# Approximate values from a learned model for known or invented materials

## orthorhombic samarium platinum oxide Sm2PtO4 (Cmce, orthorhombic)
ML-DFT (r2SCAN) results
E_form: -2.80 eV/atom

## Pt3Os/a-HfO2 interface
ML-DFT (r2SCAN) results
remark: a learned potential made the glass; this method failed a lab check
effective gate work function φm,eff: 4.92 eV